{"formula": "rhombohedral CuNiAs2Rh2", "sg": "R-3, #148", "xc": "ML-r²SCAN", "bare plasma frequency ωpl [eV]": 3.4}
{"formula": "tetragonal MnGa3Cu2SbPd17", "sg": "I4/mmm, #139", "xc": "ML-r²SCAN", "bare plasma frequency ωpl [eV]": 4.0}
{"formula": "tetragonal SrThSb", "sg": "I4/mmm, #139", "xc": "ML-r2SCAN+rVV10", "bare plasma frequency ωpl [eV]": 2.9}
{"formula": "cubic Ba2MnScO6", "sg": "Fm-3m, #225", "xc": "ML-r2SCAN+U", "bare plasma frequency ωpl [eV]": 1.7}
{"formula": "tetragonal SrRhGe3", "sg": "I4mm, #107", "xc": "ML-r²SCAN", "bare plasma frequency ωpl [eV]": 4.3}
{"formula": "orthorhombic Cu2Ni10B14RhW7", "sg": "C222, #21", "xc": "ML-r²SCAN", "bare plasma frequency ωpl [eV]": 2.5}
{"formula": "tetragonal Mn2Fe3", "sg": "P4/mmm, #123", "xc": "ML-r²SCAN", "bare plasma frequency ωpl [eV]": 3.5}
{"formula": "tetragonal Nd2PdGa12", "sg": "P4/nbm, #125", "xc": "ML-r²SCAN", "bare plasma frequency ωpl [eV]": 3.9}
{"formula": "trigonal ScCoRuP2", "sg": "P31m, #157", "xc": "ML-r²SCAN", "bare plasma frequency ωpl [eV]": 3.5}
{"formula": "orthorhombic Zr2BN", "sg": "Cmcm, #63", "xc": "ML-r²SCAN", "bare plasma frequency ωpl [eV]": 4.0}
{"formula": "tetragonal Ti18MnB4N17", "sg": "P4/mmm, #123", "xc": "ML-r²SCAN", "bare plasma frequency ωpl [eV]": 3.9}
{"formula": "orthorhombic Pd2GeAs", "sg": "Pmc2_1, #26", "xc": "ML-r²SCAN", "bare plasma frequency ωpl [eV]": 4.8}